ML estimates (not first-principles results):

a tetragonal Ti-Mo-Pd compound Ti6MoPd(114) slab [I4/mmm] was studied in ML-r2SCAN+rVV10, where its electron work function equals 4.40 eV. Within ML-r2SCAN+rVV10 with HSE06 band edges, WN(0001)/Nb2O5(100) (remark: this method failed a lab check) is found to have an n-type Schottky barrier of 0.53 eV. the junction between In0.875Al0.125P and In0.8125Al0.1875As, (001) orientation, at the in-plane lattice constant of GaSb was studied in ML-HSE06 with spin–orbit coupling (remark: this method failed a lab check), where its conduction band step from In0.875Al0.125P to In0.8125Al0.1875As equals -0.36 eV. Mo6P6S22O11 [Cm] was studied in ML-r2SCAN+U, where its modulus of rigidity equals 8.7 GPa. Within ML-r2SCAN meta-GGA, tetragonal Cs2Ba3Mo3Re2O20 [I-42d] is found to have an estimated band-gap energy of 3.59 eV. Within ML-r2SCAN meta-GGA, a monoclinic Ca-In-Ni compound Ca45In8Ni7(113) slab [P21/m] is found to have an electron work function of 2.86 eV. Within ML-r2SCAN meta-GGA, orthorhombic Y-Os-Co compound Y2OsCo2 [Immm] is found to have an enthalpy of formation of -0.15 eV atom⁻¹. Antisite Ga on the In sublattice in monoclinic aluminum indium gallium phosphide (Al3InGa8P12) [Cc] (at the allowed chemical potentials that minimize its formation energy) was studied in ML-r2SCAN+rVV10 with HSE06 band edges (remark: further charges may be stable), where its ΔHf (EF = E_VBM + Eg/2) equals -0.12 eV. Within ML-r2SCAN+rVV10, trigonal TaVSbTe6 [P3] is found to have an estimated band-gap energy of 0.00 eV. V2OCl4 [Pnna] was studied in ML-r2SCAN+U, where its CBM effective mass equals 13.1 mₑ. Within ML-r2SCAN+rVV10 with HSE06 band edges, a film of W(110) on Ta2O5(110) (B-type pentoxide structure) is found to have an n-type Schottky barrier of 1.05 eV. Within ML-HSE06 hybrid DFT, monoclinic lutetium gadolinium oxide (Lu11Gd5O24) [C2] is found to have an optical permittivity ε_opt of 3.67. amorphous Co21Fe32B47 was studied in ML-r2SCAN meta-GGA (remark: a learned potential made the glass; the modulus is about 15% above a fully relaxed glass's), where its modulus of elasticity in tension equals 234 GPa. Within an ML model of the study of adsorption in HSE06+D4 (starting from r2SCAN's structures), the (001) surface of Y2RhSn4 [Amm2] is found to have an E_ads of NH3 (HSE06+D4) of -1.10 eV. Within ML-HSEsol, rhombohedral magnesium aluminum zinc selenide (Mg2Al2ZnSe6) [R3] is found to have a static dielectric constant ε0 of 7.5. Within ML-r2SCAN with HSE06 band edges, MoAl5/F-terminated diamond(001) (remark: this method failed a lab check) is found to have an n-type Schottky barrier of 1.17 eV. Li2BaBi2 [P4/nmm] was studied in ML-r2SCAN meta-GGA, where its unscreened plasma frequency equals 4.41 eV. Within ML-r2SCANh, KLaSn3Se5 [R3m] (remark: without LO-TO splitting) is found to have a top zone-centre optical mode of 177 cm-1. triclinic C12H16N2O2S [P-1] was studied in ML-HSE06 hybrid DFT, where its estimated band-gap energy equals 4.14 eV. monolayer GaTe on NbS2 was studied in ML-r2SCAN+rVV10, where its rigid work of separation equals 0.29 J/m². La(111) on TaN(10−11) (ε-TaN structure) was studied in ML-r2SCAN+rVV10 (remark: this method failed a lab check), where its W_sep equals 2.98 J/m². trigonal GeO2(10-11) on ZnAl2Te4(100) was studied in ML-r2SCAN+rVV10 with HSE06 band edges, where its valence band step from ZnAl2Te4 to GeO2 equals -3.62 eV. The (10-2) surface of CdP2 [P21/c] (from the bulk band edges) was studied in ML-HSE06 hybrid DFT, where its ionisation energy equals 4.88 eV. A neutral Sn vacancy in YPt9Sn2 [P4/mmm] (Sn-rich) was studied in ML-r2SCAN meta-GGA, where its energy of formation equals 2.77 eV.